Estimates from a network trained on simulations for real and hypothetical materials (not calculations).

Within ML-DFT (r2SCAN), VSn₂ on top of CdS(0001) is found to have an interface energy E_int of 0.3 J m-2.
Within ML-DFT (r2SCAN), YSb on O-terminated diamond(111) is found to have an interface energy E_int of -5.0 J m-2.
NiSi₂ on top of AlGaN₂(0001) was studied in ML-DFT (r2SCAN), where its interface energy E_int equals 1.2 J m-2.
ScSn₂ on top of InGaP₂(110) was studied in ML-DFT (r2SCAN), where its interface energy E_int equals 0.0 J m-2.
Within ML-DFT (r2SCAN), NiP₃ on top of AlAs(110) is found to have an interface energy E_int of 0.9 J m-2.
V₃B₂ on top of InP(110) was studied in ML-DFT (r2SCAN), where its interface energy E_int equals 1.2 J m-2.
Within ML-DFT (r2SCAN), Ti₂Ga₃ on top of GaN(0001) is found to have an interface energy E_int of 0.5 J m-2.
GdSi2 on AlGaAs2(001) was studied in ML-DFT (r2SCAN), where its interface energy E_int equals -0.4 J m-2.
Ni₅Ga₃ on top of Ge(110) was studied in ML-DFT (r2SCAN), where its interface energy E_int equals 0.8 J m-2.
Pd2B on GaSb(001) was studied in ML-DFT (r2SCAN), where its interface energy E_int equals 0.2 J m-2.
TaAl₃ on top of AlN(0001) was studied in ML-DFT (r2SCAN), where its interface energy E_int equals 1.9 J m-2.
Within ML-DFT (r2SCAN), ReB₂ on top of InP(001) is found to have an interface energy E_int of 2.4 J m-2.
Cu2As on SiGe(001) was studied in ML-DFT (r2SCAN), where its interface energy E_int equals 0.4 J m-2.
AuSb2 on CdZnTe2(001) was studied in ML-DFT (r2SCAN), where its interface energy E_int equals 0.6 J m-2.
Within ML-DFT (r2SCAN), FeGe on top of InGaP₂(001) is found to have an interface energy E_int of 1.3 J m-2.
Within ML-DFT (r2SCAN), TaPt2 on GaP(001) is found to have an interface energy E_int of 1.1 J m-2.